At the ML-DFT-r2SCAN level, C and Si on each other's sites in SiC [P63mc] (charge: 0) shows an energy to exchange two nearby atoms of 6.22 eV. At the ML-DFT-r2SCAN level, Au and Ga on each other's sites in AuGa2 [Fm-3m] (charge: 0) shows an energy to exchange two nearby atoms of 0.88 eV. At the ML-DFT-r2SCAN level, the interchange of one Ni atom and one Sc atom in Ni1 P1 Sc1 [P-62m] (charge: 0) shows an energy to exchange two nearby atoms of 3.48 eV. At the ML-DFT-r2SCAN level, the interchange of one Ga atom and one Ru atom in Ga3 La1 Ru1 [Pm-3m] (charge: 0) shows an energy to exchange two nearby atoms of 1.96 eV. At the ML-DFT-r2SCAN level, the interchange of one B atom and one Rh atom in B4 Rh1 Y1 [Pbam] (charge: 0) shows an energy to exchange two nearby atoms of 2.90 eV. At the ML-DFT-r2SCAN level, the interchange of one Ti atom and one W atom in C6 Cr1 Ti4 W1 [Pm] (charge: 0) shows an energy to exchange two nearby atoms of -0.23 eV. According to ML-r2SCAN+rVV10, Bi and Te on each other's sites in Bi2TeS2 [R-3m] (charge: 0) has an energy to exchange two nearby atoms of 2.23 eV. At the ML-DFT-r2SCAN level, Ir and Ge on each other's sites in TbIrGe2 [Immm] (charge: 0) shows an energy to exchange two nearby atoms of 1.70 eV. At the ML-DFT-r2SCAN level, the interchange of one Zr atom and one Ge atom in FeB-type ZrGe (charge: 0) shows an energy to exchange two nearby atoms of 4.86 eV. At the ML-DFT-r2SCAN level, the interchange of one Pd atom and one Sr atom in Pd1 Sr1 [Cmcm] (charge: 0) shows an energy to exchange two nearby atoms of 4.30 eV. At the ML-DFT-r2SCAN level, the interchange of one Ni atom and one Rh atom in Ni1 Rh1 Si1 [Ima2] (charge: 0) shows an energy to exchange two nearby atoms of 0.17 eV. According to ML-DFT-r2SCAN, the interchange of one Co atom and one Ga atom in Co1 Ga3 O6 [P-1] (charge: 0) has an energy to exchange two nearby atoms of 0.49 eV. At the ML-DFT-r2SCAN level, the interchange of one Nb atom and one Sn atom in Nb1 Sn1 Te2 [P63/mmc] (charge: 0) shows an energy to exchange two nearby atoms of 3.96 eV. At the ML-DFT-r2SCAN level, the interchange of one Pt atom and one In atom in In2 Pt1 Te5 [P-3m1] (charge: 0) shows an energy to exchange two nearby atoms of 1.16 eV. At the ML-DFT-r2SCAN level, B and Mn on each other's sites in MnCoB [Pmma] (charge: 0) shows an energy to exchange two nearby atoms of 3.74 eV. At the ML-DFT-r2SCAN level, the interchange of one Cu atom and one Si atom in Cu4 Sb3 Si4 [Immm] (charge: 0) shows an energy to exchange two nearby atoms of 0.72 eV. According to ML-DFT-r2SCAN, the interchange of one Ti atom and one Zn atom in Fe1 O3 S3 Ti1 Zn2 [I4/mmm] (charge: 0) has an energy to exchange two nearby atoms of 1.39 eV. At the ML-DFT-r2SCAN level, the interchange of one Ag atom and one Mg atom in Ag1 Mg2 S4 Y1 [I-42m] (charge: 0) shows an energy to exchange two nearby atoms of 0.35 eV. At the ML-DFT-r2SCAN level, Fe and Mn on each other's sites in MnFeAs [P4/nmm] (charge: 0) shows an energy to exchange two nearby atoms of 0.63 eV. At the ML-r2SCAN+rVV10 level, the interchange of one N atom and one O atom in C17H15CdNO6 [C2/c] (charge: 0) shows an energy to exchange two nearby atoms of 2.61 eV. At the ML-DFT-r2SCAN level, the interchange of one Zn atom and one W atom in N4 W1 Zn3 [Pmn21] (charge: 0) shows an energy to exchange two nearby atoms of 4.71 eV. At the ML-r2SCAN+rVV10 level, the interchange of one In atom and one Te atom in In2 Te3 [P6122] (charge: 0) shows an energy to exchange two nearby atoms of 2.73 eV. According to ML-DFT-r2SCAN, Si and Ti on each other's sites in Si4TiAs4 [Cm] (charge: 0) has an energy to exchange two nearby atoms of 2.08 eV. According to ML-DFT-r2SCAN, the interchange of one Na atom and one Cu atom in As2 Cs1 Cu3 Na2 [R-3m] (charge: 0) has an energy to exchange two nearby atoms of 1.42 eV.